Provenance: each value below was estimated by a machine-learned model emulating the named method, and none was calculated or measured. Some random noise has been added.

With ML-estimated r²SCAN, the film-substrate work of separation (including relaxation, with the impurity remaining on the surface where it is more stable) for Ba(110) on MgSiN2(100) with N at an areal density of 3.1 nm^-2 where the two meet (remark: not checked against measurements) is about 1.6 J m⁻².
Modelling the Cu(111)/TaN-ended ε-TaN-type TaN(11-21) junction incorporating 1/2 ML of Al (remark: not checked against measurements) with ML-estimated r²SCAN, one finds that the relaxed interfacial work of separation is about 2.66 J m⁻².
As for Cu(111) in contact with NiGe(111) across an interface containing 9.8 Cr atoms per square nanometre (remark: not checked against measurements), the separation energy per unit area (after relaxation, impurity kept on the side that minimizes the energy) with ML-estimated r²SCAN comes out at about 2.7 J m⁻².
Modelling Ag(001) on Ti2N(101) with B at 5.9 atoms per nm² where the two meet (remark: this method has passed no lab check, and failed one on pairs that react) with ML-estimated r2SCAN+rVV10, one finds that the work of separation (relaxed, with the impurity staying on whichever surface gives the lower energy) is about 2.4 J m⁻².
If ML-estimated r2SCAN+rVV10 is used for Ti-ended Ti2SC(0001) covered first with 3.1 atoms/nm² of Cr and then with Ag(001) (remark: this method has passed no lab check, and failed one on pairs that react), the resulting work of separation (relaxed separated slabs minus the joined interface, per unit area, with the impurity on its preferred side) is 3.06 J m⁻².
For the work of separation (relaxed, with the impurity staying on whichever surface gives the lower energy) of the interface between Pd(001) and baddeleyite-type ZrO2(-111) containing F at 0.67 monolayer coverage (remark: not checked against measurements), ML-estimated r²SCAN yields 0.97 J m⁻².
The ML-estimated r²SCAN number for the work of separation (relaxed, with the impurity staying on whichever surface gives the lower energy) of Nb-ended NbB2(0001) covered first with Al at a coverage of 0.90 ML and then with Li(110) (remark: not checked against measurements) is 2.0 J m⁻².
With the ML-estimated r2SCAN+rVV10 functional, the separation energy per unit area (after relaxation, impurity kept on the side that minimizes the energy) for the Mo(110)-on-polar orthorhombic hafnia-type ZrO2(210) interface carrying Cl at an areal density of 7.8 nm^-2 (remark: this method failed a lab check: a work of adhesion's change between two substrates) works out to 0.61 J m⁻².
What does ML-estimated r²SCAN give for the film-substrate work of separation (including relaxation, with the impurity remaining on the surface where it is more stable) of an overlayer of Cd(0001) on ZrC(001) with 8.1 P atoms per square nanometre at the buried interface (remark: not checked against measurements)? 0.05 J m⁻².
Going by ML-estimated r2SCAN+rVV10, the work of adhesion (energy per area to part the interface into relaxed surfaces, leaving the impurity where the energy is lower) for an interface holding 1.67 ML of S between Bi(0001) and N-ended tungsten carbide-type TaN(10-12) (remark: this method has passed no lab check, and failed one on pairs that react) should be 0.5 J m⁻².
Question: For a film of Fe(110) on B-ended TiB2(0001) with 4.7 atoms of C per square nanometre at the interface (remark: this method has passed no lab check, and failed one on pairs that react), what is the relaxed film-substrate work of separation in ML-estimated r2SCAN+rVV10? Answer: 4.4 J m⁻².
The ML-estimated r²SCAN data give the relaxed separation work for a layer of Ag(001) on a substrate of Al-ended Ti2AlC(0001) with F at a coverage of 0.45 ML sandwiched between them (remark: not checked against measurements) as about 0.9 J m⁻².
Result for the Cr(110)/Ta2O5(111) interface with 9.0e14 atoms/cm² of O (remark: not checked against measurements), ML-estimated r²SCAN level, relaxed work of adhesion: about 0.7 J m⁻².
Note that the ML-estimated r²SCAN relaxed separation work for the Au(001)/PtCoO2(01-12) junction incorporating 9.3 Mn atoms per square nanometre (remark: not checked against measurements) is 2.0 J m⁻².
For an interface holding 1.3e15 C atoms per square centimetre between Ni(001) and corundum-type Al2O3(11-20) (remark: not checked against measurements), the relaxed work of separation (cost per unit area of detaching the film, with the impurity on the more favourable face) at the ML-estimated r²SCAN level of theory is 0.0 J m⁻².
With the ML-estimated r2SCAN+rVV10 functional, the relaxed work of separation (cost per unit area of detaching the film, with the impurity on the more favourable face) for the Ru(0001)/baddeleyite-type HfO2(001) junction incorporating 1.0e15 S atoms per square centimetre (remark: this method failed a lab check: a work of adhesion's change between two substrates) works out to about 0.2 J m⁻².
